Estimates, from a fitted model

Columns: ML-estimated heat conductivity [W m⁻¹ K⁻¹]; ML-estimated Debye temperature [K]; ML-estimated bulk modulus [GPa]
LaPdTeO6 | 4.63 367 130
Sb3 Sn1 Zr5 | 6.4 293 108
O13 S8 Te3 V4 Zn2 | 1.40 291 33.7
Cl6 Rb2 S1 | 0.83 177 16.0
B2 N8 Pr2 W3 | 12.8 436 200
SmOSb | 10.8 242 72
O17 Sm2 Sr6 Ti4 | 2.17 482 140
cubic KCaF$_{3}$ | 4.36 419 50
Al2 Sb6 Si5 | 7.0 282 49.4
Lu3PrSe6 | 1.19 222 67
B5 Eu1 Mg1 Se10 | 2.24 226 40.2
O7 Ru2 Tb2 | 3.93 475 197
Br5 Rb1 Sn1 | 0.497 113 9.3
Cd1 Pb1 S3 | 0.93 207 50
Cl1 S4 Te3 | 1.09 168 18.5
Cs4 Ge1 Se4 | 0.500 122 14.5
Ag1 O4 P1 Zn2 | 1.45 328 88
Zn0.84Be0.01Sr0.03Mg0.12Se | 2.78 264 62
Ga4 In1 Mg2 Sb9 Ti2 | 3.10 241 51
GaPS4Sn | 1.16 222 22.2
GdCoO3 (Pnma) | 5.5 465 181
As$_{0.53}$P$_{0.47}$ | 12.7 258 31.1
Ca2.2Zr1.8Bi3 | 2.68 201 56
cubic Be$_{0.3}$Hg$_{0.7}$Se (F$\bar{4}$3m, No. 216) | 0.84 181 59
rhombohedral As1 Mn1 Se3 (R$\bar{3}$, No. 148) | 3.66 196 33.2
NaEuInS3 (P21/c) | 1.31 235 38.1
CdSiPAs | 6.5 305 78
CuSb2 | 26.1 238 71
cubic Ba1 F3 Rb1 (Pm$\bar{3}$m, No. 221) | 1.85 248 38.1
La1 Nd1 O3 | 2.18 381 132
Yb1.32Sc0.68Ge2O7 | 3.62 463 147
As6 Bi1 Na1 Ni1 Sn8 | 5.9 212 56